Machine-learning estimates, not calculations

V₃B₂(110) (P4/mbm)/HfIr₃(100) (Pm3̄m) interface by ML-r²SCAN+rVV10 -> work of separation 6.31 J/m²
HfIr₃(111) (Pm3̄m)/NbPd₃(001) (I4/mmm) interface by ML-r²SCAN+rVV10 -> work of separation 5.48 J/m²
GaS(0001) (P6₃/mmc)/MgGeAs₂(100) (I4̄2d) interface by ML-r²SCAN+rVV10 -> work of separation 0.26 J/m²
I4/mmm TaNi2(110) on Pm-3n Nb3Sn(111) by ML-r²SCAN+rVV10 -> work of separation 4.45 J/m²
TaN(100) (Fm3̄m)/TmMg(110) (Pm3̄m) interface by ML-r²SCAN+rVV10 -> work of separation 2.8 J/m²
NiSi(001) (Pnma)/TmMg(110) (Pm3̄m) interface by ML-r²SCAN+rVV10 -> work of separation 3.26 J/m²
WSi₂(001) (I4/mmm)/BeSiN₂(100) (Pna2₁) interface by ML-r²SCAN+rVV10 (remark: this method failed a lab check: work of separation) -> work of separation 2.42 J/m²
VB₂(101̄2) (P6/mmm)/Rh(100) (Fm3̄m) interface by ML-r²SCAN+rVV10 -> work of separation 5.27 J/m²
Pnma Ni3B(011) on P42/nmc ZrO2(001) by ML-r²SCAN+rVV10 (remark: this method failed a lab check: work of separation) -> work of separation 1.71 J/m²
P213 PdGa(110) on P63mc CdSe(11-20) by ML-r²SCAN+rVV10 (remark: this method failed a lab check: work of separation) -> work of separation 0.95 J/m²
NbRh₃(100) (Pm3̄m)/Pr₂O₃(0001) (P3̄m1) interface by ML-r²SCAN+rVV10 (remark: this method failed a lab check: work of separation) -> work of separation 1.92 J/m²
Na(111) (Im3̄m)/TiB(001) (Pnma) interface by ML-r²SCAN+rVV10 -> work of separation 1.43 J/m²
Pnma BaCl2(100) on Pm-3m Ca3SnO(100) by ML-r²SCAN+rVV10 -> work of separation 0.64 J/m²
WN(0001) (P6̄m2)/BaTiO₃(210) (P4mm) interface by ML-r²SCAN+rVV10 (remark: this method failed a lab check: work of separation) -> work of separation 2.84 J/m²
Cu(110) (Fm3̄m)/GaP(110) (F4̄3m) interface by ML-r²SCAN+rVV10 (remark: this method failed a lab check: work of separation) -> work of separation 1.86 J/m²
P42/mnm TaO2(110) on Fm-3m NbC(100) by ML-r²SCAN+rVV10 -> work of separation 1.11 J/m²
CdS(110) (F4̄3m)/CuAlTe₂(110) (I4̄2d) interface by ML-r²SCAN+rVV10 -> work of separation 1.13 J/m²
P63/mmc Pt2B(0001) on Pmn21 Cu2ZnSiS4(110) by ML-r²SCAN+rVV10 (remark: this method failed a lab check: work of separation) -> work of separation 1.28 J/m²
Sn(110) (I4₁/amd)/Hf₅Te₄(110) (I4/m) interface by ML-r²SCAN+rVV10 -> work of separation 1.02 J/m²
P63/mmc AlTi4N3(0001) on Pnnm InS(101) by ML-r²SCAN+rVV10 (remark: this method failed a lab check: work of separation) -> work of separation 3.41 J/m²
Re(101̄0) (P6₃/mmc)/TiW(100) (Fd3̄m) [bcc (100)] interface by ML-r²SCAN+rVV10 -> work of separation 4.94 J/m²
Cr₃Si(111) (Pm3̄n)/Ir(100) (Fm3̄m) interface by ML-r²SCAN+rVV10 -> work of separation 5.93 J/m²
P-3m1 Ta2C(0001) on P63mc GaN(0001)A by ML-r²SCAN+rVV10 (remark: this method failed a lab check: work of separation) -> work of separation 4.75 J/m²
Fm-3m HoAs(100) on Cmcm NiB(111) by ML-r²SCAN+rVV10 -> work of separation 1.75 J/m²